Approximate values: calculated results with some random noise added.

The approximate r²SCAN (5−/7−) CTL above the VBM for the W-Y pair (W_{Hf}–Y_{Zr}) in HZO (Pc, an ordered alloy) (remark: some electrons of W_Hf–Y_Zr(-5) may be the host's own; some electrons of W_Hf–Y_Zr(-7) may be the host's own; W_Hf–Y_Zr(-7) may not be converged) is about 4.47 eV.
When the F-Hf pair (F_{O}–Hf_{Al}) in sapphire (aluminum oxide) is treated with approximate r²SCAN, the lowest energy found relative to the nearest-neighbour configuration for defects 4.16 Å apart in charge state +2 is -0.26 eV.
Note on the 2D heterostructure Bi2Te2Se/antimonene (remark: unreliable, as it has next to no gap): ΔEc (Bi2Te2Se relative to antimonene) with approximate r2SCAN+rVV10 with HSE06 band edges is about -1.76 eV.
If approximate HSE is used for Te substituting for N at the AlN/GaN(0001) heterointerface (2.85×10¹⁴ per cm²), the resulting energy to transfer the dopant from the GaN interior to the interface is about -0.02 eV.
[approximate r2SCAN+rVV10 with HSE06 band edges] The ΔEc (SrN2O6 relative to CdO) for a film of cubic SrN2O6(100) on cubic CdO(100) is about 1.5 eV.
The entry for the Ca-Ca pair (Ca_{Zr}–Ca_{Zr}) in baddeleyite (zirconium dioxide) (remark: the host may rearrange around Ca_Zr–Ca_Zr(+1); a lower state of Ca_Zr–Ca_Zr(+1) may be missing; the host may rearrange around Ca_Zr(0)) records the approximate HSE complex binding energy for Fermi level at the host's own trapped hole's level (energy released on pairing) as about 0.9 eV.
If approximate HSE is used for cadmium substituted for aluminum or gallium at the interface between Al0.25Ga0.75N and the GaN(0001) substrate (2.85×10¹⁴ per cm²), the resulting energy to transfer the dopant from the GaN interior to the interface is about 0.01 eV.
We consider migration of the Si_{Au}–V_{Au} pair in fcc gold (Fm-3m), for which the approximate r²SCAN diffusional activation energy is about 0.63 eV.
Density functional theory with approximate r2SCAN (Ansatz, on VASP's structure) puts the change in n-type Schottky barrier height for the sulfur impurity occupying silicon site 6 in plane 4, surrounded by 4 Si, at an amorphous Ti0.50Si0.50 contact on silicon (wide sample 8) at -0.55 eV.
For a system consisting of manganese in nickel at 750 K, the approximate r²SCAN segregation energy at the most favorable site is about -0.41 eV.
[approximate r²SCAN] The GB segregation energy E_seg per defect for a Σ7(123) grain boundary in Rh with F in hole 1 is -1.8 eV.
For the ΔEv (ZrNBr relative to Sb2Te2Se) of the 2D heterostructure Sb2Te2Se/ZrNBr (remark: this method failed a lab check: barrier for holes), approximate r2SCAN+rVV10 with HSE06 band edges yields -1.7 eV.
Question: For Bi in place of As at the interface of Al0.25Ga0.75As on GaAs(001) (0.78×10¹⁴ per cm²), what is the energy to transfer the dopant from the Al0.25Ga0.75As interior to the interface in approximate r²SCAN? Answer: -0.10 eV.
The approximate HSE prediction for the complex binding energy for neutral defects (energy released on pairing) of the vacancy-H pair (V_{La}–H_{i}) in hexagonal lanthana (P-3m1) (remark: the host may rearrange around v_La–H_i(0); the host may rearrange around v_La(0)) is 4.89 eV.
The approximate HSE value of the complex binding energy for EF at midgap (energy released on pairing) for Be on Ga's site next to C on As's site in CuAu-I ordered InGaAs2 (P-4m2, an ordered alloy) is about -0.49 eV.
At the approximate HSE level, the complex binding energy for Fermi level at the host's own trapped hole's level (energy released on pairing) for Mg on Hf's site next to Y on Hf's site in HfZrO4 (Pc, an ordered alloy) (remark: the host may rearrange around Mg_Hf–Y_Hf(+1); Mg_Hf–Y_Hf can rearrange into a lower defect; the host may rearrange around Mg_Hf(+1); a lower state of Mg_Hf(+1) may be missing; the host may rearrange around Y_Hf(+1)) is 1.2 eV.
The approximate r²SCAN functional places the relative energy ΔE (Ge site, Ge atomic layer 6, main interface site = 0) for the Si0.5Ge0.5/Ge(001) heterojunction with an interfacial Ge or Si atom replaced by N (1.55×10¹⁴ per cm²) (remark: another sort of site lies lower; the alloy is an ordered stand-in) at 0.6 eV.
